Surrogate-model predictions

| Compound | Functional | Remark | Work of separation per unit area [J/m²] |
|---|---|---|---|
| NiSb$_2$(101)/PdS(101) junction | ML-estimated r2SCAN+rVV10 | this method failed a lab check: work of separation | 1.14 |
| Pm-3m MgAg(100) on R-3m LiCoO2(10-14) | ML-estimated r2SCAN+rVV10 | this method failed a lab check: work of separation | 1.99 |
| P63/mcm Zr5Al3C(10-10) on Fm-3m Pt(100) | ML-estimated r2SCAN+rVV10 | - | 5.93 |
| CaSe(100)/BaTe$_3$(001) junction | ML-estimated r2SCAN+rVV10 | - | 0.27 |